Estimated by a model fitted to DFT

compound; functional; remark; interfacial work of separation [J m-2]
P63/mmc PdTe(10-10)/Pm-3m RbGeI3(110) junction; surrogate r2SCAN+rVV10; this method failed a lab check: work of separation; 0.3
Fm-3m Cu(110)/Fm-3m Th(111) junction; surrogate r2SCAN+rVV10; -; 3.1
Pnma Nb2C(100)/Pmn21 Cu2MgSiSe4(010) junction; surrogate r2SCAN+rVV10; this method failed a lab check: work of separation; 2.1
Cmcm HfSi2(021) on R-3 BiI3(01-12); surrogate r2SCAN+rVV10; this method failed a lab check: work of separation; 0.6
I4/mcm CuAl2(110)/P-3m1 Sc2C(01-11) junction; surrogate r2SCAN+rVV10; -; 2.2
Cmcm DyCl3(021)/Pnma LaYO3(110) junction; surrogate r2SCAN+rVV10; -; 0.8
C2/m Ni3Sn4(20-1)/P63/mmc PtSb(10-11) junction; surrogate r2SCAN+rVV10; -; 2.3
I4/mcm Hf2Si(211)/Pm-3n V3Si(110) junction; surrogate r2SCAN+rVV10; -; 4.1
P63/mmc Ti2GaC(0001)/Fm-3m PtIn2(111) junction; surrogate r2SCAN+rVV10; -; 2.9
NiAl(110) on a LaGaO3(010) substrate; surrogate r2SCAN+rVV10; this method failed a lab check: a work of adhesion's change between two substrates; 2
P6/mmm NbB2(10-11) on Cmcm SrSn(010); surrogate r2SCAN+rVV10; -; 1.2
P6/mmm HfB2(0001)/P63mc ZnO(0001)A junction; surrogate r2SCAN+rVV10; this method failed a lab check: work of separation; 4.3
P4/nmm BiOBr(001)/Fm-3m Na2O(110) junction; surrogate r2SCAN+rVV10; -; 0.3
P-6m2 NbN(10-10)/Pm-3m LaAlO3(110) junction; surrogate r2SCAN+rVV10; this method failed a lab check: work of separation; 1.6
Fd-3m C(110)/Fm-3m Ar(111) junction; surrogate r2SCAN+rVV10; -; 0.2
Pm-3m NdZn(100)/Pm-3m TbZn(110) junction; surrogate r2SCAN+rVV10; -; 2.4
P-3m1 La2O3(0001)/Pnma YF3(101) junction; surrogate r2SCAN+rVV10; -; 1.2
Pnma NiSi(001) on Fm-3m Ac(111); surrogate r2SCAN+rVV10; -; 2.7
La(001) on a ZrSi(111) substrate; surrogate r2SCAN+rVV10; this method has passed no lab check, and failed one on pairs that react; 2.3
I41/amd ZrSiO4(110) on Pmn21 Te2SO7(010); surrogate r2SCAN+rVV10; -; 0.3
Fd-3m ScNi2(111) on P63/mmc Pm(0001); surrogate r2SCAN+rVV10; -; 3.2
R-3m AgInO2(01-12) on Pn-3m Ag2O(110); surrogate r2SCAN+rVV10; -; 1.4
Fd-3m PrMg2(100)/I-42m Cu2CdGeTe4(001) junction; surrogate r2SCAN+rVV10; this method failed a lab check: work of separation; 2.2
Cmcm ZrSi(001)/Pm-3m PrMg(111) junction; surrogate r2SCAN+rVV10; -; 2
I4/mmm Nd2O2Te(103)/F-43m LiAlSi(110) junction; surrogate r2SCAN+rVV10; -; 1
Fm-3m NbN(100)/P213 CoSi(100) junction; surrogate r2SCAN+rVV10; -; 2.8
P-1 Mg2V2O7(010)/P21/c As2Se3(010) junction; surrogate r2SCAN+rVV10; -; 0.3
Im-3m Cs(110)/Fm-3m ThO2(110) junction; surrogate r2SCAN+rVV10; this method failed a lab check: work of separation; 0.4
P4/mmm MnIr(110)/I4/m Ga2Te5(101) junction; surrogate r2SCAN+rVV10; this method failed a lab check: work of separation; 2.2
P63/mmc AuSn(0001) on R-3m Ge4As2Te7(0001); surrogate r2SCAN+rVV10; this method failed a lab check: work of separation; 1
R-3c GaF3(10-14)/R-3m B(11-20) junction; surrogate r2SCAN+rVV10; -; 3.2
Pnma Fe3C(110)/Fd-3m NdPt2(111) junction; surrogate r2SCAN+rVV10; -; 3.5